Nb2AlC (0001) grown on BaPd (010)
functional: ML-r²SCAN+rVV10
remark: this method failed a lab check
work per unit area to separate the interface into two free surfaces: 1.80 J/m^2

AlGaBi2B2O9 (P-1)
functional: ML-DFT-r2SCAN
clamped-ion permittivity ε∞ computed with the r2SCAN functional: 4.34

Fe4Al5 (I4/mmm), (301) surface
functional: ML-DFT-r2SCAN
r2SCAN-calculated oxygen adsorption energy ΔE_O: -1.30 eV

TiSi2 contact on O-terminated diamond (111)
functional: ML-r²SCAN with HSE06 band edges
remark: this method failed a lab check
φBn: 3.19 eV

NaHo3Ti2Sb2O14 (P2/c, No. 13)
functional: ML-DFT-r2SCAN
average LTC at room temperature excluding isotope scattering, from r2SCAN Boltzmann transport calculations: 2.17 W/mK

tetragonal BaTiO3 (100) grown on NbP (103)
functional: ML-r²SCAN+rVV10
remark: this method failed a lab check
work per unit area to separate the interface into two free surfaces: 1.10 J/m^2

Rb2BaBi3As5O19 (Pnma, No. 62), Rb antisite on the Ba site
functional: ML-DFT-HSE06
remark: further charges may be stable
ε(0/-) − Ev: 0.50 eV

a-La0.82Ti0.18O1.176N0.276
functional: an ML model of a learned potential
dens.: 5.63 g/cc

HoAgS2 (P3m1, No. 156)
functional: ML-DFT-HSE06
remark: 4f levels left out
predicted band gap: 2.95 eV

Mg2Sn2Sb3P (C2, No. 5), neutral P-site vacancy, phosphorus-rich environment
functional: ML-r²SCAN+rVV10
E_f: 2.02 eV

Ag2Zn2Al7P9 (Imm2, No. 44)
functional: ML-LAK
predicted band gap: 1.53 eV

Cd2TiO(AsO4)2 (Cc, No. 9)
functional: ML-DFT-r2SCAN
total (electronic + ionic) dielectric constant: 21.5

Fe(110) on CoSi2(111) (fluorite structure)
functional: ML-r²SCAN+rVV10
remark: this method failed a lab check
reversible work per unit area to separate the interface into two free surfaces: 4.17 J/m^2

Ta (111)–monolayer HfSe2 interface
functional: ML-r²SCAN+rVV10 with HSE06 band edges
remark: this method failed a lab check
φBn: 0.29 eV

MoO2I2 (Fmm2, No. 42)
functional: ML-r²SCAN+rVV10
bulk modulus: 28.0 GPa

amorphous 83SiO2·17Ta2O5
functional: ML-DFT-r2SCAN
remark: a learned potential made the glass
predicted band gap (tail states included): 4.20 eV